PdGa on GaN (10-10); ML-r2SCAN with HSE06 band edges (remark: this method failed a lab check); Schottky barrier Φn: 1.26 eV
Y3Si5 on AlN (10-10); ML-r2SCAN with HSE06 band edges (remark: this method failed a lab check); Schottky barrier Φn: 2.32 eV
Nb2AlC on Si (100), with Sn segregated at the interface; ML-r2SCAN with HSE06 band edges (remark: this method failed a lab check); Schottky barrier Φn: 0.31 eV
PtGe2 on F-terminated diamond(111); ML-r2SCAN with HSE06 band edges (remark: this method failed a lab check); Schottky barrier Φn: 1.04 eV
Cu3Se2 on SiGe(110); ML-r2SCAN with HSE06 band edges (remark: this method failed a lab check); Schottky barrier Φn: 0.67 eV
RuB2 on SiGe (100); ML-r2SCAN with HSE06 band edges (remark: this method failed a lab check); Schottky barrier Φn: 0.71 eV
Sc5Si3 on Si (111), with Be segregated at the interface; ML-r2SCAN with HSE06 band edges (remark: this method failed a lab check); Schottky barrier Φn: 0.25 eV
Zr5Pb3 on AlN (10-10); ML-r2SCAN with HSE06 band edges (remark: this method failed a lab check); Schottky barrier Φn: 2.36 eV